compound; symmetry; case; theory; result
ScPd2Si; P4_2/mmc; (112) slab; ML-RPBE; RPBE ΔE_ads(*N) -0.6 eV
V3Te4; I-43m; (100) slab; ML-RPBE; energy of adsorption of CO (GGA-RPBE) -0.7 eV
Pt3Hf2S2; C2/m; (001) slab; ML-RPBE; energy of adsorption of OH (GGA-RPBE) -0.1 eV
Hf4FeCo3; P-6m2; (0001) slab; ML-r²SCAN; r2SCAN-calculated adsorption energy E_ads for NH3 -1.2 eV
Pt4IrPd; P4/mmm; (001) surface; ML-RPBE; RPBE ΔE_ads(*H) -0.3 eV
Tb2Rh3Ag; R-3m; (10-17) slab; ML-RPBE; RPBE ΔE_ads(*H) -0.7 eV
Ti6Ge; P31m; (0001) slab; ML-RPBE; RPBE ΔE_ads(*O) -3.2 eV
NbMoFe4; F-43m; (110) surface; ML-RPBE; RPBE ΔE_ads(*C) 0.9 eV
TiNiGe; Pnma; (210) slab; ML-r²SCAN; E_ad of O using r²SCAN -1.4 eV
Ba2Pd4Cu3; Cmce; (010) slab; an ML model of the study of adsorption in HSE06+D4 (starting from r2SCAN's structures); HSE06-D4 E_ad of H -0.7 eV
La2Hf2N3; R-3m; (0001) slab; an ML model of the study of adsorption in HSE06 (starting from r2SCAN's structures); HSE06 adsorption energy of OH -2.4 eV
CeCo2P2; I4/mmm; (105) slab; ML-RPBE; energy of adsorption of CH3 (GGA-RPBE) 0.6 eV
Ba2Zr3In3Cu5As2S15; P21/m; (001) surface; an ML model of the study of adsorption in HSE06+D4 (starting from r2SCAN's structures); HSE06-D4 E_ad of H -0.3 eV
Ba3SrSnSe2S3; Cm; (110) slab; ML-RPBE; RPBE ΔE_ads(*H) 0.7 eV
CuBi2Te4; R-3m; (0001) slab; ML-r²SCAN; E_ad of H using r²SCAN 0.4 eV
C3Ir8; C2/m; (010) slab; ML-r²SCAN; r2SCAN-calculated adsorption energy E_ads for CO -2.4 eV
Hf2CS; P6_3/mmc; (0001) slab; ML-RPBE; RPBE ΔE_ads(*O) -2.4 eV
CuGeP2; I-42d; (110) slab; ML-RPBE; RPBE ΔE_ads(*C) 3.2 eV
InI (indium monoiodide); Cmcm; (010) slab; an ML model of the study of adsorption in HSE06 (starting from r2SCAN's structures); HSE06 adsorption energy of HCOO -0.2 eV
HfTh3As4; Pm-3m; (100) slab; an ML model of the study of adsorption in HSE06 (starting from r2SCAN's structures); HSE06 adsorption energy of CO -1.0 eV
Sr2Tl5Cd5Au4; P4/m; (110) slab; ML-RPBE; energy of adsorption of CO (GGA-RPBE) -0.2 eV
SrAu3Zn2; P6/mmm; (21-30) slab; ML-RPBE; energy of adsorption of NH (GGA-RPBE) 0.4 eV
Ga4Ta5; I4/mmm; (118) surface; ML-BEEF-vdW, on RPBE's structures; adsorption energy ΔE_ads of CO calculated with the BEEF-vdW functional -2.3 eV
PdGe9Ta12N10; Pm; (001) slab; ML-RPBE; RPBE ΔE_ads(*H) -0.1 eV
Hf3Ti3Mn3C8; P31m; (11-22) slab; an ML model of the study of adsorption in HSE06 (starting from r2SCAN's structures); HSE06 adsorption energy of F -1.7 eV
HgZn2Te3; Cc; (010) slab; ML-r²SCAN; r2SCAN-calculated adsorption energy E_ads for HCOO -0.4 eV
CaY7Si8Te24; R3; (11-20) slab; ML-RPBE; RPBE ΔE_ads(*H) -0.1 eV
MgHgBe2Te4; I-42m; (001) slab; ML-RPBE; RPBE ΔE_ads(*H) 1.3 eV
CoTeS2; R-3m; (01-11) slab; ML-RPBE; energy of adsorption of OOH (GGA-RPBE) 4.0 eV
MgPdAl; F-43m; (111) slab; ML-RPBE; energy of adsorption of OH (GGA-RPBE) -1.3 eV
W3Al2Si4; C2; (001) slab; ML-r²SCAN; E_ad of O using r²SCAN -1.4 eV
ZrLa2; P6/mmm; (11-21) surface; an ML model of the study of adsorption in HSE06 (starting from r2SCAN's structures); HSE06 adsorption energy of CH3 -0.1 eV